At the ML-r2SCAN meta-GGA level, a CrIr/ZrO₂ stack (remark: a learned potential made the glass; this method failed a lab check) shows an effective work function of 4.4 eV.
At the ML-r2SCAN meta-GGA level, a Mg₃Os/SiO₂ stack (remark: a learned potential made the glass; this method failed a lab check) shows an effective work function of 3.2 eV.